Within ML-r2SCAN, Zn2Pd2GeSi (space group #10) is found to have a formation energy of -0.3 eV/atom.
CaP2N4 (space group Cc) was studied in ML-HSE06, where its electronic permittivity equals 4.0.
Ca4PdZn (space group #8) was studied in ML-r2SCAN, where its bulk modulus equals 27 GPa.
Within ML-r2SCAN, a-Te54Si28Ge18 (remark: a learned potential made the glass) is found to have a static dielectric constant of 15.